Estimates, from a fitted model

Columns: ML-estimated lattice thermal conductivity [W/(m K)]; ML-estimated melting temperature T_m [K]; ML-estimated Debye temperature [K]; ML-estimated thermal conductivity [W/mK]
Ta0.81PdSb0.95In0.05 (F-43m) | 2.14, 1460, 210, 4.44
Ni2NdP2 | 6.3, 1925, 410, 20.8
FeTiN | 16.9, 2069, 610, 12.9
K<sub>3</sub>Ag<sub>8</sub>Se<sub>6</sub> | 0.416, 1054, 160, 0.387
V<sub>2</sub>FeSe (Im-3) | 14.1, 1607, 400, 8.5
AgIn2La3Se8 | 0.86, 1374, 210, 0.73
YbHg2Sb2 | 1.23, 912, 150, 5.7
TlSc<sub>6</sub>Te<sub>2</sub> | 3.66, 1905, 280, 3.87
Co<sub>8</sub>GdP<sub>5</sub> | 5.7, 1607, 470, 3.26
Fe<sub>4</sub>Se<sub>3</sub>O | 3.41, 1270, 220, 3.15
Sr6FeTe2 | 1.12, 1302, 180, 0.87
InTaS<sub>2</sub> | 5.8, 1410, 210, 10.6
Ge3S | 5.4, 836, 260, 5.8
Au<sub>3</sub>Pt<sub>4</sub> | 3.27, 1522, 210, 63
InCdAgSe<sub>3</sub> | 0.83, 1170, 170, 0.81
CuIn<sub>0.7</sub>Al<sub>0.3</sub>Te<sub>2</sub> | 3.71, 1089, 200, 2.51